Rough figures, taken from calculations and perturbed at random

approximate DFT-HSE06 gives Mg on Al's site next to Mg on Al's site in alpha-Al2O3 (space group R-3c) an E_b for Mg_Al^{-1} + Mg_Al^{0} -> (Mg_Al–Mg_Al)^{-1} (> 0 is attractive) of 0.37 eV.

approximate DFT-HSE06 gives the nitrogen-magnesium pair (N_O–Mg_Hf) in ferroelectric orthorhombic HfO2 an E_b for E_F at midgap (> 0 is attractive) of -0.56 eV.

approximate DFT-HSE06 gives the lithium-vacancy pair (Li_i–v_Si) in diamond cubic Si (space group #227) (remark: the atom fills the vacancy; the host may rearrange around v_Si(-2)) an E_b for E_F at the CBM (> 0 is attractive) of 1.67 eV.

approximate DFT-HSE06 gives a substitutional carbon impurity at the nitrogen site in wurtzite GaN a (+1/0) thermodynamic transition level above the valence band edge of 0.34 eV.

approximate DFT-HSE06 gives Be on Al's site next to Ca on Al's site in wurtzite AlN (space group P63mc) (remark: the host may rearrange around Be_Al–Ca_Al(+2)) an E_b for Be_Al^{0} + Ca_Al^{+1} + h⁺ -> (Be_Al–Ca_Al)^{+2} (> 0 is attractive) of 0.63 eV.

approximate DFT-HSE06 gives diffusion of interstitial cobalt in SiC (space group #216) (3C, charge state 0, unpaired electrons: 1) a migration barrier for 3D diffusion of 2.12 eV.

approximate DFT-HSE06 gives Si on Hf's site next to W on Hf's site in HfZrO4 (space group Pc) (an ordered alloy) an E_b for Si_Hf^{0} + W_Hf^{+1} -> (Si_Hf–W_Hf)^{+1} (> 0 is attractive) of 0.12 eV.

approximate DFT-HSE06 gives Mg on C's site next to P on C's site in C (space group Fd-3m) a (0/-1) thermodynamic transition level above the valence band edge of 2.57 eV.